These calculated values have been blurred a little, so none is exact

| compound | symmetry | case | method | remark | result |
|---|---|---|---|---|---|
| Hf0.5Zr0.5O2 in hafnia's polar orthorhombic form, with Hf and Zr in alternate (001) planes | - | La on Hf's site next to Sr on Hf's site | approximate HSE06 | the host may rearrange around La_Hf–Sr_Hf(-1) | energy of the -1/-3 transition above the valence band top 1.43 eV |
| HfO2 | Pca21 | nearest-neighbour pair of one La atom in place of a host Hf atom and the F-on-O substitution | approximate HSE06 | - | ε(+1/0) referenced to the valence band edge 0.56 eV |